* InGaAs₂ (001)–FeAl interface: ML-r2SCAN interface energy E_int 0.96 J/m^2
* CdZnTe₂ (110)–Yb interface: ML-r2SCAN interface energy E_int -3.13 J/m^2
* CdS (0001̄)–Zr₅Pb₃ interface: ML-r2SCAN interface energy E_int -1.03 J/m^2
* c-BN (110)–TaGe₂ interface: ML-r2SCAN interface energy E_int 3.79 J/m^2
* Si (001)–AuGa₂ interface, with segregated Sc: ML-r2SCAN interface energy E_int 0.45 J/m^2
* AlSb (001)–ScAg interface: ML-r2SCAN interface energy E_int -0.21 J/m^2
* AlGaN₂ (0001)–ErAs interface: ML-r2SCAN interface energy E_int 1.29 J/m^2
* Ge (110)–CoGa interface: ML-r2SCAN interface energy E_int 0.84 J/m^2
* 6H-SiC (0001)–TaB interface: ML-r2SCAN interface energy E_int 2.96 J/m^2
* H-terminated diamond (110)–Zr₃Au interface: ML-r2SCAN interface energy E_int 0.76 J/m^2
* ZnS (001)–TiNi₃ interface: ML-r2SCAN interface energy E_int 1.03 J/m^2
* AlAs (001)–PtCoO₂ interface: ML-r2SCAN interface energy E_int -3.76 J/m^2
* YNi3 on β-Ga2O3(010): ML-r2SCAN interface energy E_int -0.92 J/m^2
* InAlAs₂ (110)–Sc₃CoC₄ interface: ML-r2SCAN interface energy E_int 0.12 J/m^2
* β-Ga₂O₃ (100)–VSi₂ interface: ML-r2SCAN interface energy E_int 0.93 J/m^2
* 4H-SiC (0001)–ScP interface: ML-r2SCAN interface energy E_int 2.00 J/m^2